## amorphous Y2Mg2O5 on Ga2AsSb
ML-r²SCAN with hybrid band edges results
remark: a learned potential made the glass; this method failed a lab check
conduction band lineup (Y2Mg2O5 measured from Ga2AsSb): 2.21 eV

## a-Hf0.6Ti0.4O2/GaN heterojunction
ML-r²SCAN with hybrid band edges results
remark: a learned potential made the glass; this method failed a lab check
conduction band lineup (Hf0.6Ti0.4O2 measured from GaN): 1.13 eV

## amorphous Sc0.9Sn0.1O1.55 on monolayer WS2
ML-r²SCAN with hybrid band edges results
remark: a learned potential made the glass; this method failed a lab check
conduction band lineup (Sc0.9Sn0.1O1.55 measured from WS2): 2.04 eV

## amorphous B2Ti2O7 on GaN
ML-r²SCAN with hybrid band edges results
remark: a learned potential made the glass; this method failed a lab check
conduction band lineup (B2Ti2O7 measured from GaN): 1.35 eV

## amorphous Y0.9In0.1O1.29N0.14 on GaN
ML-r²SCAN with hybrid band edges results
remark: a learned potential made the glass; this method failed a lab check
conduction band lineup (Y0.9In0.1O1.29N0.14 measured from GaN): 0.80 eV

## a-Ge0.6Al0.4O1.1N0.47/single-layer WSe2 heterojunction
ML-r²SCAN with hybrid band edges results
remark: a learned potential made the glass; this method failed a lab check
conduction band lineup (Ge0.6Al0.4O1.1N0.47 measured from WSe2): 0.13 eV

## a-La0.7Nb0.3O1.8/InGaP2 heterojunction
ML-r²SCAN with hybrid band edges results
remark: a learned potential made the glass; this method failed a lab check
conduction band lineup (La0.7Nb0.3O1.8 measured from InGaP2): 1.64 eV

## amorphous Si0.7Lu0.3O1.13N0.48 on monolayer MoS2
ML-r²SCAN with hybrid band edges results
remark: a learned potential made the glass; this method failed a lab check
conduction band lineup (Si0.7Lu0.3O1.13N0.48 measured from MoS2): 2.53 eV

## a-Al0.7Zn0.3O1.35/4H-SiC heterojunction
ML-r²SCAN with hybrid band edges results
remark: a learned potential made the glass; this method failed a lab check
conduction band lineup (Al0.7Zn0.3O1.35 measured from 4H-SiC): 0.07 eV

## a-TaYO4/SiGe3 heterojunction
ML-r²SCAN with hybrid band edges results
remark: a learned potential made the glass; this method failed a lab check
conduction band lineup (TaYO4 measured from SiGe3): 1.89 eV

## amorphous Lu0.5Zn0.5O0.91N0.23 on GaN
ML-r²SCAN with hybrid band edges results
remark: a learned potential made the glass; this method failed a lab check
conduction band lineup (Lu0.5Zn0.5O0.91N0.23 measured from GaN): 0.19 eV

## amorphous Ta0.6Si0.4O1.67N0.42 on GaN
ML-r²SCAN with hybrid band edges results
remark: a learned potential made the glass; this method failed a lab check
conduction band lineup (Ta0.6Si0.4O1.67N0.42 measured from GaN): 1.34 eV